ML-r2SCAN+rVV10 predicts that C3Sb5As(010) surface in #2 has a work function of 4.27 eV.
ML-r²SCAN predicts that Mg3In2S6 in #12 has an electronic permittivity by r2SCAN of 6.11.
ML-r2SCAN+rVV10 with HSE06 band edges predicts that a Si atom occupying a Nb lattice site (Si(Nb)) in Ag3NbTe4 in #215 (optimal growth conditions for forming the defect) (remark: further charges may be stable) has a formation energy with Fermi level in mid gap of 0.64 eV.
ML-r²SCAN predicts that KCuNb3Cl9 in P-1 has a formation energy of -1.54 eV per atom.
ML-r²SCAN gives SrZnSbO in P3m1 a bulk modulus of 54 GPa.
ML-r2SCAN with HSE06's shift gives amorphous Sc53Sb7Te28Se12 (remark: a learned potential made the glass; this method failed a lab check) an estimated Tauc gap of 2.11 eV.
ML-r2SCAN+rVV10 with HSE06 band edges gives Fm-3m Ir(111) on Pnma Sr2Si(100) (remark: this method failed a lab check) an electron barrier of 0.23 eV.
ML-r²SCAN gives amorphous Si17Ge83 (remark: a learned potential made the glass) a static dielectric constant of 20.7.
ML-r2SCAN+rVV10 predicts that a Ba(110)/bixbyite-type In2O3(110) stack (remark: this method failed a lab check) has a work of separation of 2.28 J/m².
ML-r²SCAN predicts that Sc4SnSb3 in #221 has a formation energy of -0.94 eV per atom.
ML-HSE06+SOC gives the GaP/Al0.375Ga0.625As heterojunction on a (110) GaP substrate (remark: this method failed a lab check) an electron barrier from the first layer into the second of -0.32 eV.
ML-r²SCAN gives ScNi2Tl(100) surface in #225 a work function of 4.15 eV.